At the ML-r2SCAN+rVV10 with HSE06 band edges level, trigonal SrMg2Sb2(0001) on a tetragonal SnO2(100) substrate, coincidence cell 3 shows a VBM of SrMg2Sb2 relative to SnO2 of 3.41 eV.
At the ML-r2SCAN+rVV10 with HSE06 band edges level, cubic SrO(100) on a trigonal BaMg2Bi2(10-11) substrate shows a VBM of SrO relative to BaMg2Bi2 of -3.28 eV.
At the ML-r2SCAN+rVV10 with HSE06 band edges level, hexagonal CdS(10-10) on an orthorhombic ScAlO3(100) substrate shows a VBM of CdS relative to ScAlO3 of 1.97 eV.
At the ML-r2SCAN+rVV10 with HSE06 band edges level, tetragonal SrO2(001) on an antifluorite Na2Te(111) substrate shows a VBM of SrO2 relative to Na2Te of -1.49 eV.
At the ML-r2SCAN+rVV10 with HSE06 band edges level, orthorhombic BaCu2S2(001) on an orthorhombic BaNb2O6(010) substrate shows a VBM of BaCu2S2 relative to BaNb2O6 of 3.43 eV.
At the ML-r2SCAN+rVV10 with HSE06 band edges level, cubic YN(100) on a cubic KHgF3(100) substrate shows a VBM of YN relative to KHgF3 of 1.66 eV.
At the ML-r2SCAN+rVV10 with HSE06 band edges level, cubic RbF(100) on an α-GaF3(01-12) substrate shows a VBM of RbF relative to GaF3 of 5.00 eV.
At the ML-r2SCAN+rVV10 with HSE06 band edges level, Fm-3m Li2Te(111) on Pca21 ZrO2(110) shows a VBM of Li2Te relative to ZrO2 of 2.59 eV.
At the ML-r2SCAN+rVV10 with HSE06 band edges level, cubic Li2Se(111) on a cubic InP(111)B substrate, coincidence cell 2 shows a VBM of Li2Se relative to InP of -1.03 eV.
According to ML-r2SCAN+rVV10 with HSE06 band edges, tetragonal TlInSe2(110) on a cubic SrSe(100) substrate has a VBM of TlInSe2 relative to SrSe of 0.67 eV.
At the ML-r2SCAN+rVV10 with HSE06 band edges level, zircon GdVO4(100) on a cubic BeS(111)B substrate (remark: 4f levels left out) shows a VBM of GdVO4 relative to BeS of -2.91 eV.
At the ML-r2SCAN+rVV10 with HSE06 band edges level, cubic GeTe(111) on a TiO2(100) [P4_2/mnm] substrate, coincidence cell 2 shows a VBM of GeTe relative to TiO2 of 3.27 eV.
At the ML-r2SCAN+rVV10 with HSE06 band edges level, monoclinic Ga2O3(100) on a cubic Mg3NF3(100) substrate shows a VBM of Ga2O3 relative to Mg3NF3 of -1.23 eV.
At the ML-r2SCAN+rVV10 with HSE06 band edges level, cuprite Cu2O(110) on a trigonal GaAsO4(01-12) substrate shows a VBM of Cu2O relative to GaAsO4 of 3.52 eV.
At the ML-r2SCAN+rVV10 with HSE06 band edges level, P63/mmc BaAgSb(0001) on F-43m BN(111)B shows a VBM of BaAgSb relative to BN of 2.17 eV.
At the ML-r2SCAN+rVV10 with HSE06 band edges level, F-43m SiC(110) on C2/c BiO2(100) shows a VBM of SiC relative to BiO2 of 0.59 eV.